None of the values below was calculated or measured; each is a machine-learned estimate of what the named method would yield. Some random noise has been added.

The surrogate HSE06 capture energy (drop in energy on adding one neutral interstitial to the neutral cluster) for the H_i defect attached to the vacancy-centred C3V cluster in elemental silicon-I is 3.3 eV.
Turning to Se on Si's site next to vanadium on Si's site in zinc-blende SiGe (F-43m, an ordered alloy), the surrogate HSE06 complex binding energy (neutral pair from neutral constituents, positive means attraction) amounts to 1.1 eV.
[surrogate HSE06] The total cluster binding energy for a complex of one vacancy and one B and two C on adjoining lattice sites in diamond cubic Si (remark: all defects neutral) is 1.18 eV.
For Hf on Si's site next to Ta on Ge's site in zinc-blende SiGe (F-43m, an ordered alloy), the pairing energy for neutral pair from neutral constituents (> 0 is attractive) expected from surrogate HSE06 is about 1.8 eV.
The value we adopt for the surrogate HSE06 pair binding energy (> 0 is attractive) for neutral defects of Se at a substitutional site complexed with Ta at a substitutional site in diamond cubic Si (No. 227) is 1.4 eV.
Surrogate HSE06 pairing energy (energy cost of separating the pair) for neutral defects for C on Ge's site next to interstitial Al in zinc-blende SiGe (F-43m, an ordered alloy): 1.57 eV.
Surrogate HSE06 binding energy (positive if they attract) (between neutral defects) for the manganese–gold complex ($\mathrm{Mn_{i}}$–$\mathrm{Au_{i}}$) in zinc-blende Si$_{0.5}$Ge$_{0.5}$ (F$\bar{4}$3m, ordered alloy phase): 0.8 eV.
The association energy for neutral pair from neutral constituents (energy released on pairing) for the Bi–vacancy complex (Bi(Ge)–V(Ge)) in zinc blende SiGe (an ordered alloy), according to surrogate HSE06, is 2.2 eV.
For the trapping energy (energy released when the neutral cluster binds one more neutral interstitial) of a vacancy decorated with two Sb on adjacent substitutional sites in diamond cubic silicon (Fd-3m) after capturing the Pt_i defect, surrogate HSE06 yields 3.7 eV.
